Estimates, from a fitted model

# ML-estimated band-gap energy [eV]; ML-estimated thermal expansion coefficient [10⁻⁶/K]; ML-estimated Young's modulus [GPa]; ML-estimated coefficient of thermal conductivity [W/(cm K)]
zinc cadmium antimonide (Zn2.97Cd0.03Sb2): 0.53, 17.4, 52, 0.018
silver mercury indium selenide (Ag3Hg2In3Se8): 0.90, 5.0, 37.5, 0.0059
calcium oxide (Ca3O4): 4.73, 12.9, 146, 0.063
MgZn3As2S7: 2.43, 10.8, 58, 0.014
LaErAgS3: 2.27, 12.6, 81, 0.009
yttrium gallium bismuth oxide (Y0.01GaBi0.99O3): 2.89, 6.5, 111, 0.022
LiMn1.57O4Ti0.43: 1.38, 12.5, 147, 0.030
InGeBiS5: 1.92, 10.7, 46.2, 0.009